Estimates, from a fitted model

Columns: ML-estimated bulk modulus B [GPa]; ML-estimated thermal conductivity k [W/(cm K)]; ML-estimated coefficient of thermal expansion [10⁻⁶/K]
Al4La2O9: 150 0.058 8.2
Cd0.94Be0.06Te: 43 0.0244 5.9
C0.6N0.4: 24 0.329 16.1
NbSiN2O5: 35 0.0360 14.1
HO3: 8 0.0264 38.9
SmCuAs3O10: 72 0.0297 6.6
Zr8Cu2Se: 110 0.081 9.6
KV5Zn4O17: 64 0.0189 9.3
Zn0.74Cu0.045Fe0.135Mg0.08Al2O4: 210 0.079 6.4
GdNi0.1Pd2.9B0.44: 150 0.164 12.0
FeMoHSO7: 39 0.0199 12.5
K0.0388Na0.9312S2: 21 0.0125 29.2
NiCCl3: 18 0.0275 23.5
DySnTe: 60 0.132 13.8
Be3AlGe3Sb7: 63 0.118 6.5
CsAg5S3: 39 0.00228 25.6
cubic VCo (Im-3m): 200 0.392 9.8
B0.9Ce0.1P3O9: 41 0.0386 14.4
Ag0.0534Cu0.8366Ge2.6P2.5 (F-43m): 69 0.0361 9.8
CaSb2Rh2 (I4/mmm): 90 0.163 13.7
EuPd3B0.4416Si0.0384: 130 0.152 13.2
Eu4Ti2V2O15: 140 0.0290 4.9
Ba0.92Ni4Sb4.01Sn7.99: 80 0.190 14.0
Ca5Sn3: 39 0.0163 18.2